ML-DFT-r2SCAN gives amorphous La$_{55}$Co$_{33}$B$_{12}$ alloy (remark: a learned potential made the glass) a formation energy of 0.0 eV per atom. ML-DFT-r2SCAN gives amorphous Sb20Nb8Se72 (remark: a learned potential made the glass) a dielectric constant κ (static) of 20. ML-DFT-HSE06 predicts that a H interstitial in DyErSeO$_2$ (P$\bar{3}$m1, No. 164) (remark: further charges may be stable; 4f levels left out) has a transition level ε(+1/0) measured from the VBM of 1.4 eV. ML-DFT-r2SCAN predicts that amorphous Mn56B44 (remark: a learned potential made the glass) has a gravimetric density of 6.1 g/cm3. ML-r²SCAN+rVV10 predicts that 2L-V$_2$CS$_2$ (remark: this method failed a lab check) has a work of separation W$_{sep}$ of 0.40 J m-2. ML-r²SCAN+rVV10 predicts that Ba3LaTe4Cl (Pnma) has an average electron effective mass of 0.6 m_e. ML-DFT-r2SCAN gives an Y$_2$GaP(021) slab (Cmcm, No. 63) a vacuum work function of 3.5 eV. ML-r²SCAN, quasi-harmonic to first order predicts that CuFe (P6$_3$/mmc, No. 194) has a r2SCAN-calculated average linear thermal expansivity at room temperature of 15 ×10⁻⁶ K⁻¹. ML-DFT-r2SCAN gives RbInSiO$_4$ (R$\bar{3}$, No. 148) an effective hole mass of 10 m_e. ML-r²SCAN+rVV10 gives ordered GeSb$_{0.5}$As$_{1.5}$ (Pmc2$_1$, No. 26) an average electron effective mass of 0.3 m_e. ML-DFT-r2SCAN gives KTmHf$_5$N$_7$ (P3m1, No. 156) a bulk modulus B of 188 GPa. ML-r²SCAN+rVV10 gives amorphous Si60B23Ge10Sr7 oxide (remark: a learned potential made the glass) a gravimetric density of 2.5 g/cm3. ML-DFT-HSE06 predicts that a lithium thioindate(13$\bar{4}$4) slab (R$\bar{3}$, No. 148) (from the bulk band edges) has an ionisation energy of 6.9 eV. ML-r²SCAN+rVV10 predicts that Sc in dilute solid solution in bismuth (R$\bar{3}$m, No. 166) has a solution energy relative to the elemental solute of -0.1 eV. ML-DFT-r2SCAN gives Al$_3$BP$_4$ (P$\bar{4}$3m, No. 215) an effective hole mass of 0.5 m_e. ML-r²SCAN+U predicts that a neutral Cu monovacancy in Mg$_2$CuO$_4$ (Fd$\bar{3}$m, No. 227) (copper-rich environment) has an E$_{form}$ of 5.2 eV.